Machine-learning estimates, not calculations

{"formula": "Fe3Al(100) on top of Ni(110)", "xc": "estimated r2SCAN+rVV10", "ideal work of separation [J m⁻²]": 4.6}
{"formula": "Pt(110) on top of Cs(110)", "xc": "estimated r2SCAN+rVV10", "ideal work of separation [J m⁻²]": 1.5}
{"formula": "Th(110) on top of PdSi(101)", "xc": "estimated r2SCAN+rVV10", "ideal work of separation [J m⁻²]": 2.9}
{"formula": "KBr(100) on top of Y2SiO5(10-1)", "xc": "estimated r2SCAN+rVV10", "ideal work of separation [J m⁻²]": 0.8}
{"formula": "MgCl2(0001) on top of Sc2S3(001)", "xc": "estimated r2SCAN+rVV10", "ideal work of separation [J m⁻²]": 0.2}
{"formula": "NbPd3(101) on top of Nb2O5(100)", "xc": "estimated r2SCAN+rVV10", "remark": "this method failed a lab check: work of separation", "ideal work of separation [J m⁻²]": 2.7}
{"formula": "I4/mcm Mo5Ge3(100) on Pnna GeAsSe(001)", "xc": "estimated r2SCAN+rVV10", "remark": "this method failed a lab check: work of separation", "ideal work of separation [J m⁻²]": 1.3}
{"formula": "Ca(111)/Al2O3(100) (β-gallia type)", "xc": "estimated r2SCAN+rVV10", "remark": "this method failed a lab check: a work of adhesion's change between two substrates", "ideal work of separation [J m⁻²]": 0.5}
{"formula": "Co2FeAl(100) on top of Te2SO7(010)", "xc": "estimated r2SCAN+rVV10", "remark": "this method failed a lab check: work of separation", "ideal work of separation [J m⁻²]": 0.8}
{"formula": "TaN(10-10) [P-62m] on top of AlAsO4(0001)", "xc": "estimated r2SCAN+rVV10", "remark": "this method failed a lab check: work of separation", "ideal work of separation [J m⁻²]": 3.3}
{"formula": "V2C(111) on top of PrCd(100)", "xc": "estimated r2SCAN+rVV10", "ideal work of separation [J m⁻²]": 3.2}
{"formula": "Hf(0001) on top of TiAl(001)", "xc": "estimated r2SCAN+rVV10", "ideal work of separation [J m⁻²]": 4.3}
{"formula": "Pt5Se4(001) on top of Ta3S2(010)", "xc": "estimated r2SCAN+rVV10", "ideal work of separation [J m⁻²]": 0.5}
{"formula": "Pm-3m TaIr3(110) on R-3m Bi2Te3(0001)", "xc": "estimated r2SCAN+rVV10", "remark": "this method failed a lab check: work of separation", "ideal work of separation [J m⁻²]": 2.2}
{"formula": "Fm-3m YH2(111) on R-3m Ba3P2O8(0001)", "xc": "estimated r2SCAN+rVV10", "remark": "this method failed a lab check: work of separation", "ideal work of separation [J m⁻²]": 0.3}
{"formula": "RbPrSe2(10-11) on top of CsF(100)", "xc": "estimated r2SCAN+rVV10", "ideal work of separation [J m⁻²]": 0.2}
{"formula": "cubic CdSe(100) on top of KPrS2(10-14)", "xc": "estimated r2SCAN+rVV10", "ideal work of separation [J m⁻²]": 0.6}
{"formula": "P6422 TaSi2(0001) on Pm-3m MgAg(110)", "xc": "estimated r2SCAN+rVV10", "ideal work of separation [J m⁻²]": 2.4}
{"formula": "Ag(110) on top of β-W(111)", "xc": "estimated r2SCAN+rVV10", "ideal work of separation [J m⁻²]": 3.3}
{"formula": "TiSe(10-10) on top of Ag2O(110)", "xc": "estimated r2SCAN+rVV10", "remark": "this method failed a lab check: work of separation", "ideal work of separation [J m⁻²]": 1}
{"formula": "Pd(111) on NiSi2(110) (fluorite structure)", "xc": "estimated r2SCAN+rVV10", "remark": "this method has passed no lab check, and failed one on pairs that react", "ideal work of separation [J m⁻²]": 4.1}
{"formula": "Co2AlSi2(0001) on top of Al4CO4(110)", "xc": "estimated r2SCAN+rVV10", "remark": "this method failed a lab check: work of separation", "ideal work of separation [J m⁻²]": 1}
{"formula": "Pnnm OsSb2(010) on P42/mnm MgF2(110)", "xc": "estimated r2SCAN+rVV10", "ideal work of separation [J m⁻²]": 0.4}
{"formula": "Pt2B(0001) on top of CuAl2(101)", "xc": "estimated r2SCAN+rVV10", "ideal work of separation [J m⁻²]": 3.8}